In what follows, the ML-estimated shear modulus G of Fe0.196Mn0.784Mg0.01Ca0.01CO3 is taken as 55 GPa.
In what follows, the ML-estimated formation enthalpy of WK3N3 is taken as -0.56 eV/atom.
In what follows, the ML-estimated mean atomic volume of Ta5EuK2S15 is taken as 24.4 Å³/atom.
In what follows, the ML-estimated forbidden gap of Co4Si3O4 is taken as 0.09 electron-volts.
In what follows, the ML-estimated elastic constant C11 of aluminium orthovanadate (AlVO4) is taken as 224 GPa.
In what follows, the ML-estimated phonon thermal conductivity of Ca0.98Fe4Sb10.872Ge1.208 is taken as 2.0 W/m·K.
In what follows, the ML-estimated forbidden gap of Co0.97Ni0.03Cl2 is taken as 3.56 electron-volts.
In what follows, the ML-estimated shear modulus G of Nb2Ti3O3N2 is taken as 130 GPa.
In what follows, the ML-estimated formation enthalpy of FeK3CSe2O11 is taken as -1.35 eV/atom.
In what follows, the ML-estimated coefficient of linear thermal expansion of Sm0.9La0.1N is taken as 7.9 10⁻⁶/K.
In what follows, the ML-estimated forbidden gap of Zn0.49Hg0.51Se is taken as 0.52 electron-volts.
In what follows, the ML-estimated elastic constant C11 of SnTiSb4 is taken as 150 GPa.
In what follows, the ML-estimated formation enthalpy of GdSeCl is taken as -2.35 eV/atom.
In what follows, the ML-estimated formation enthalpy of Br3CdK is taken as -1.52 eV/atom.
In what follows, the ML-estimated forbidden gap of Mo2CoKO8 [C2/m] is taken as 2.06 electron-volts.
In what follows, the ML-estimated refractive index of Li3Ge2Cl3O16 is taken as 1.77.